Co$_{47}$RuSi$_{23}$B (No. 6) was studied in ML-r2SCAN, where its estimated band gap E$_{g}$ equals 0.00 eV.
ErIrGa$_{4}$Al (No. 123) was studied in ML-r2SCAN, where its intraband plasma frequency equals 5.20 eV.
Within an ML model of the study of adsorption in HSE06+D4 (starting from r²SCAN's structures), the (101) surface of C2H4LiNaO5 (P-1) is found to have an OH adsorption energy (HSE06+D4) of 1.95 eV.
the SiO$_{2}$ (01$\bar{1}$1) [P3$_{2}$21]/SiGe (110) [F$\bar{4}$3m] heterojunction was studied in ML-r²SCAN+rVV10 with HSE06 band edges, where its valence band discontinuity ΔE$_{v}$ (positive if higher in the film) equals -4.27 eV.
Within ML-r2SCAN, Zr3Ta5Ga3CuC4 (P-6m2) is found to have a shear modulus of 113 GPa.
a-SiO$_{2}$/a-HfO$_{2}$ (oxide layer: 75% Ce + 25% Nb) was studied in ML-r2SCAN (remark: a learned potential made the glass; this method failed a lab check; the HfO2 is largely crystalline), where its ΔV$_{T}$ equals -0.467 V.
Li$_{2}$YMgPbF$_{9}$ (No. 5) was studied in ML-r2SCAN, where its formation energy from the elements equals -3.53 eV per atom.
Within ML-r²SCAN+rVV10, a-La$_{28.8}$Zr$_{10.4}$Sr$_{2.5}$O$_{42}$N$_{16.3}$ (remark: a learned potential made the glass) is found to have a formation energy of -3.02 eV per atom.
a TmTa$_{2}$B$_{6}$(20$\bar{1}$) slab (No. 12) was studied in ML-PBEsol, where its workfunction equals 4.09 eV.
the interface between LaC$_{2}$ and Ga$_{2}$AsSb (001) was studied in ML-r²SCAN with HSE06 band edges (remark: this method failed a lab check), where its barrier height Φ$_{Bn}$ equals -0.14 eV.
Mg$_{2}$HgZn$_{2}$Se$_{5}$ (No. 8) was studied in ML-HSE06, where its estimated band gap E$_{g}$ equals 2.02 eV.
Zr$_{3}$Sc$_{3}$Mn$_{9}$Co$_{2}$Pd$_{10}$ (No. 123) was studied in ML-r2SCAN, where its K$_{0}$ equals 127 GPa.
Within ML-r2SCAN, RuSi$_{4}$ (No. 152) is found to have a bulk resistivity at room temperature of 111 μΩ·cm.
ZrS$_{3}$ monolayer contacted by Ta (110) was studied in ML-r²SCAN+rVV10, where its rigid work of separation equals 5.96 J/m2.
Within ML-HSE06, La$_{10}$Ra$_{3}$Se$_{7}$ (No. 12) is found to have an estimated band gap E$_{g}$ of 0.00 eV.
Within ML-HSE06, antisite As on the Se sublattice in Sr$_{2}$LaYAs$_{2}$Se$_{2}$ (No. 29) (remark: further charges may be stable) is found to have an acceptor ionization energy (0/-1) of 0.00 eV.
Within ML-r²SCAN+rVV10, the (010) surface of Rb2SnO2 (Ibam) is found to have an ionisation energy of 2.60 eV.
orthorhombic ErVO$_{3}$ was studied in ML-r²SCAN+U and HSE06, where its total (electronic + ionic) dielectric constant equals 17.2.
Ti$_{2}$TaCu (No. 123) was studied in ML-r2SCAN, where its estimated band gap E$_{g}$ equals 0.00 eV.
Si2OsRu (Cc) was studied in ML-r2SCAN, where its bulk resistivity at room temperature equals 32.6 μΩ·cm.
Within ML-HSE06 + spin-orbit coupling, the interface of InAs$_{0.3125}$P$_{0.6875}$ with AlAs$_{0.375}$Sb$_{0.625}$, pseudomorphic on GaSb(110) (remark: this method failed a lab check) is found to have a valence band discontinuity ΔE$_{v}$ (positive if higher in the first layer) of -0.26 eV.
Sr on top of a-Al$_{2}$O$_{3}$, with 4.5 interfacial O atoms per nm² was studied in ML-r2SCAN (remark: a learned potential made the glass; this method failed a lab check), where its effective work function equals 3.17 eV.
Within ML-HSE06 + spin-orbit coupling, CdSe/GaSb on InP(001) (remark: this method failed a lab check) is found to have a valence band discontinuity ΔE$_{v}$ (positive if higher in the first layer) of -1.55 eV.
Within ML-r²SCAN+rVV10, Ba6AlInGaN2 (Cmmm) is found to have a formation energy from the elements of -0.52 eV per atom.